Estimates, from a fitted model

# ML-estimated elastic modulus [GPa]; ML-estimated thermal conductivity κ [W/(m K)]
Na2Pr2Ge2Se7S is 40.6 0.84
Hf5V3FeAu9 is 154 4.11
TaVFe2O8 is 148 3.77
Sn4Ir3 is 159 7.6
V3.86Si0.14 is 116 22.2
Yb3NbO7 is 197 1.59
GdVH6O7 is 58 1.94
SmCoAs2 is 138 8.6
Ni0.98W0.02 is 221 96
SrCrCu2O3 is 108 1.92
B28O3 is 455 60
Co0.85Ni0.15 is 212 117
GaCu is 132 69
Hf5Si2C3 is 302 28.6
Hf0.27Nb0.73B2 is 546 80
Sc0.22Ta0.78C (Fm-3m) is 501 38.1
Co0.63MnGa2.37 (F-43m) is 157 13.6
ZrRu5 is 300 21.4
H2Se (selenium hydride) is 11.1 4.19
Mn3Ga0.2Sn0.8C is 169 4.64
Er2Mg2V is 66 10.8
TaGa0.49C0.49 is 288 29.9
BRu3 is 306 17.7
Hg3Ni2 is 92 34.4
Cu3FeC6N6 is 37.7 2.59
NaSr3Ca3N19 is 59 1.97
MgAl4Se7 is 51 1.88
Zr0.83Nb0.17C is 430 29.0
NdHo2VO7 is 166 1.49
SnAgSb (P63/mmc) is 39.1 14.0
Er0.12Ti0.88 (P63/mmc) is 114 12.2
B12CuGeSr2Y is 267 19.8